Properties predicted by machine learning.

When CsCeS2F [P2_1/m] is calculated with ML-r²SCAN+rVV10, the electron effective mass is 44 mₑ. We ran ML-r²SCAN on double perovskite He2CaZrF6 and found that its electron effective mass is 7.4 mₑ. When CaMn3Br8 [R-3m] is calculated with ML-r²SCAN+U+rVV10, the electron effective mass is 1.77 mₑ. When MnCr2PaO8 [P-1] is calculated with ML-r²SCAN+U, the electron effective mass is 4.1 mₑ. When BaSrSn3O8 [Pm] is calculated with ML-r²SCAN, without spin-orbit coupling, over all directions, the electron effective mass is 0.32 mₑ. When K2Hf2OsO6 [C2/m] is calculated with ML-r²SCAN, the electron effective mass is 2.11 mₑ. When C15H10BrFN3S [P-1] is calculated with ML-r²SCAN+rVV10, the electron effective mass is 5.8 mₑ. When La2Mg3B4H18O12 [P-1] is calculated with ML-r²SCAN+rVV10, the electron effective mass is 4.1 mₑ.